Calculated results with some random noise added

monoclinic HfO2 (P21/c), W on Hf's site next to Y on Hf's site
functional: approximate HSE
(-/2-) thermodynamic transition level above the valence band edge: 5.02 eV